Learned estimates of DFT results (not first-principles results)

a-Te–Hf–O (21 at.% Te, 12.3 at.% Hf and 66.7 at.% O) was studied in ML-r²SCAN+rVV10 (remark: a learned potential made the glass), where its mass per unit volume equals 6.49 g/cm^3. amorphous Ti55B45 oxide was studied in ML-r²SCAN+rVV10 (remark: a learned potential made the glass), where its mass per unit volume equals 3.09 g/cm^3. Within ML-r²SCAN, a-HfCoB (atomic ratio Hf:Co:B = 26:20:54) (remark: a learned potential made the glass) is found to have a mass per unit volume of 10.02 g/cm^3. a-Ga–Zr–O (31.2 at.% Ga, 7.3 at.% Zr and 61.5 at.% O) was studied in ML-r²SCAN+rVV10 (remark: a learned potential made the glass), where its mass per unit volume equals 5.25 g/cm^3.